compound  symmetry  functional  rigidity modulus [GPa]
Sc2InTe  P63/mmc  ML-r2SCAN  32.1
Pt8Ru6ZrMgLa12  P3m1, no. 156  ML-r²SCAN+rVV10  26.7
CuRh4La2P3  P3m1, no. 156  ML-r2SCAN  51
TaAlSb  P4/nmm  ML-PBEsol  81